Surrogate-model predictions

C, Cd on C moving with a neighbouring V_C with charge 0, diamond-cubic by surrogate r2SCAN → migration enthalpy 8.9 eV